Machine-learning estimates, not calculations

Calculations on I41md NbP(001) on I-42d CaGeN2(001) with ML-predicted r2SCAN+rVV10 (remark: this method failed a lab check: work of separation) yield a work of separation of 2.8 J/m².

Calculations on CaWO4 (101) on a LiO (0001) substrate with ML-predicted r2SCAN+rVV10 yield a work of separation of 1.16 J/m².

Calculations on PdAs2 (100) on a Ba2SnO4 (001) substrate with ML-predicted r2SCAN+rVV10 (remark: this method failed a lab check: work of separation) yield a work of separation of 0.77 J/m².

With ML-predicted r2SCAN+rVV10, we obtain for Pt3Sn (111) on an AlN (10−10) substrate (remark: this method failed its lab check) a work of separation of 2.47 J/m².

With ML-predicted r2SCAN+rVV10, we obtain for V3Ge (100) on a HfSe2 (0001) substrate (remark: this method failed a lab check: work of separation) a work of separation of 1.41 J/m².

With ML-predicted r2SCAN+rVV10, we obtain for Fm-3m Ir(100) on Pn-3m Ag2O(110) (remark: this method failed a lab check: work of separation) a work of separation of 2.98 J/m².

With ML-predicted r2SCAN+rVV10, we obtain for V (110) on a MgTiO3 (0001) substrate (remark: this method failed a lab check: work of separation) a work of separation of 2.34 J/m².

Calculations on P-3m1 CaMg2Bi2(0001) on F-43m BeTe(110) with ML-predicted r2SCAN+rVV10 yield a work of separation of 0.47 J/m².

Calculations on Pd3B (001) on an InGaP2 (100) [zincblende (110)] substrate with ML-predicted r2SCAN+rVV10 (remark: this method failed a lab check: work of separation) yield a work of separation of 2.08 J/m².

With ML-predicted r2SCAN+rVV10, we obtain for TlErS2 (0001) on a Sm2O2S (0001) substrate a work of separation of 0.23 J/m².

Calculations on Pm-3m VIr3(111) on Pm-3m ScRh3(111) with ML-predicted r2SCAN+rVV10 yield a work of separation of 5.57 J/m².

Calculations on Fm-3m TiN(100) on I4/mmm Th2N2Te(103) with ML-predicted r2SCAN+rVV10 (remark: this method failed a lab check: work of separation) yield a work of separation of 1.06 J/m².